Task: estimate the ML-DFT (r2SCAN) result for non-crystalline Si0.49B0.21P0.18Hf0.12O1.985 (remark: a learned potential made the glass).
Answer: low-frequency dielectric constant 4.8

Task: estimate the ML-DFT (r2SCAN) result for non-crystalline Zn0.62Hf0.34La0.04O1.36 (remark: a learned potential made the glass).
Answer: low-frequency dielectric constant 16

Q: What does ML-DFT (r2SCAN) give for non-crystalline Si0.42Y0.34B0.24O1.71 (remark: a learned potential made the glass)?
A: The low-frequency dielectric constant is 8.

Q: What does ML-DFT (r2SCAN) give for non-crystalline Zn0.53Ge0.25In0.22O1.36 (remark: a learned potential made the glass)?
A: The low-frequency dielectric constant is 12.

Task: estimate the ML-DFT (r2SCAN) result for non-crystalline Al0.56Ba0.44O1.28 (remark: a learned potential made the glass).
Answer: low-frequency dielectric constant 12

Q: What does ML-DFT (r2SCAN) give for non-crystalline Ge10P16Se74 (remark: a learned potential made the glass)?
A: The low-frequency dielectric constant is 9.

Q: What does ML-DFT (r2SCAN) give for non-crystalline Zr0.52W0.3Bi0.18O2.21 (remark: a learned potential made the glass)?
A: The low-frequency dielectric constant is 19.

Task: estimate the ML-DFT (r2SCAN) result for non-crystalline In42S27Si19Te12 (remark: a learned potential made the glass).
Answer: low-frequency dielectric constant 23

Q: What does ML-DFT (r2SCAN) give for non-crystalline Ba23Sb13Se20Te44 (remark: a learned potential made the glass)?
A: The low-frequency dielectric constant is 26.

Task: estimate the ML-DFT (r2SCAN) result for non-crystalline SiScOxNy (Si:Sc = 72:28, O:N = 46:54) (remark: a learned potential made the glass).
Answer: low-frequency dielectric constant 10

Q: What does ML-DFT (r2SCAN) give for non-crystalline Si0.96P0.04O2.02 (remark: a learned potential made the glass)?
A: The low-frequency dielectric constant is 3.8.

Q: What does ML-DFT (r2SCAN) give for non-crystalline Zn0.43Al0.35In0.22O1.285 (remark: a learned potential made the glass)?
A: The low-frequency dielectric constant is 12.

Task: estimate the ML-DFT (r2SCAN) result for non-crystalline In0.79W0.21O1.81 (remark: a learned potential made the glass).
Answer: low-frequency dielectric constant 17

Task: estimate the ML-DFT (r2SCAN) result for non-crystalline Ge26S20Si54 (remark: a learned potential made the glass).
Answer: low-frequency dielectric constant 15

Q: What does ML-DFT (r2SCAN) give for non-crystalline Si0.93P0.07O2.035 (remark: a learned potential made the glass)?
A: The low-frequency dielectric constant is 3.8.

Task: estimate the ML-DFT (r2SCAN) result for non-crystalline Ta0.54Ga0.27Zr0.19O2.135 (remark: a learned potential made the glass).
Answer: low-frequency dielectric constant 17

Task: estimate the ML-DFT (r2SCAN) result for non-crystalline Zr0.73Sc0.17Ti0.1O1.915 (remark: a learned potential made the glass).
Answer: low-frequency dielectric constant 24

Task: estimate the ML-DFT (r2SCAN) result for non-crystalline Ge42S34Se24 (remark: a learned potential made the glass).
Answer: low-frequency dielectric constant 13

Q: What does ML-DFT (r2SCAN) give for non-crystalline La0.57Si0.31Zr0.12O1.715 (remark: a learned potential made the glass)?
A: The low-frequency dielectric constant is 18.

Q: What does ML-DFT (r2SCAN) give for non-crystalline Y0.42Si0.42B0.16O1.71 (remark: a learned potential made the glass)?
A: The low-frequency dielectric constant is 10.

Task: estimate the ML-DFT (r2SCAN) result for non-crystalline Al0.6Zr0.36Ge0.04O1.7 (remark: a learned potential made the glass).
Answer: low-frequency dielectric constant 14

Task: estimate the ML-DFT (r2SCAN) result for non-crystalline Al0.39Ga0.31Hf0.16Si0.14O1.65 (remark: a learned potential made the glass).
Answer: low-frequency dielectric constant 10

Task: estimate the ML-DFT (r2SCAN) result for non-crystalline Si–B–C–H (26 at.% Si, 9 at.% B, 45 at.% C and 20 at.% H, 2.181 g/cc) (remark: a learned potential made the glass).
Answer: low-frequency dielectric constant 8

Q: What does ML-DFT (r2SCAN) give for non-crystalline Nb0.89Al0.11O2.39 (remark: a learned potential made the glass)?
A: The low-frequency dielectric constant is 21.